Properties predicted by machine learning for possibly hypothetical materials.

When the (210) surface of Ti2MoN4 (Pmma) is calculated with ML-DFT-r2SCAN, the surface energy is 1.80 J/m2.
When the Zr_Ti + Ti_Zr antisite pair in orthorhombic Zr$_2$TiN$_2$ (No. 71) (charge: 0) is calculated with ML-DFT-r2SCAN, the ΔE for site exchange of a nearby atom pair is 0.57 eV.